Cr3CdFe3MoO12 in Pmma | ML-r²SCAN+U | energy of the next same-spin conduction band above the lowest conduction band: 0.02 eV